Neural-network predictions for known or invented materials (not first-principles results).

## monolayer WS2 on ZrTe2
ML-r2SCAN+rVV10 with HSE06 band edges results
remark: this method failed a lab check
Ec − EF at the interface: 1.19 eV

## PdBi2/single-layer MoSi2N4
ML-r2SCAN+rVV10 with HSE06 band edges results
remark: this method failed a lab check
Ec − EF at the interface: 0.16 eV

## Bi (0001)/single-layer HfSe2
ML-r2SCAN+rVV10 with HSE06 band edges results
remark: this method failed a lab check
Ec − EF at the interface: 0.19 eV

## Ta (110)/single-layer arsenene
ML-r2SCAN+rVV10 with HSE06 band edges results
remark: this method failed a lab check
Ec − EF at the interface: 0.96 eV

## PdTe2/single-layer Bi2Se3
ML-r2SCAN+rVV10 with HSE06 band edges results
remark: this method failed a lab check
Ec − EF at the interface: -0.56 eV

## NbC (100)/single-layer WSi2N4
ML-r2SCAN+rVV10 with HSE06 band edges results
remark: this method failed a lab check
Ec − EF at the interface: 0.48 eV

## ZrSiSe/single-layer HfS2
ML-r2SCAN+rVV10 with HSE06 band edges results
remark: this method failed a lab check
Ec − EF at the interface: 0.29 eV

## Au (100)/single-layer HfSe2
ML-r2SCAN+rVV10 with HSE06 band edges results
remark: this method failed a lab check
Ec − EF at the interface: 0.27 eV

## Zr (0001)/single-layer HfS2
ML-r2SCAN+rVV10 with HSE06 band edges results
remark: this method failed a lab check
Ec − EF at the interface: 0.45 eV

## monolayer α-In2Se3 (octahedral In down) on NbC(100)
ML-r2SCAN+rVV10 with HSE06 band edges results
remark: this method failed a lab check
Ec − EF at the interface: -0.53 eV

## monolayer GaSe on Y(10-10)
ML-r2SCAN+rVV10 with HSE06 band edges results
remark: this method failed a lab check
Ec − EF at the interface: 1.73 eV

## CoSi2 (110)/single-layer WSi2N4
ML-r2SCAN+rVV10 with HSE06 band edges results
remark: this method failed a lab check
Ec − EF at the interface: 1.78 eV